Estimated by a model fitted to DFT

At the estimated r2SCAN+rVV10 level, cubic Na$_2$Se(110) with a hexagonal TiSe(10-10) overlayer (remark: this method failed a lab check: work of separation) shows a work of separation of 0.7 J/m².

At the estimated r2SCAN+rVV10 level, P63/mmc Ru(0001) on Pm-3n Mo3Ge(111) shows a work of separation of 4.7 J/m².

According to estimated r2SCAN+rVV10, orthorhombic ScGe$_2$(021) with an ε-Ni$_3$N(0001) overlayer has a work of separation of 3.6 J/m².

According to estimated r2SCAN+rVV10, chalcopyrite-type CuPN$_2$(110) with a B32 LiGa(111) overlayer (remark: this method failed a lab check: work of separation) has a work of separation of 1.9 J/m².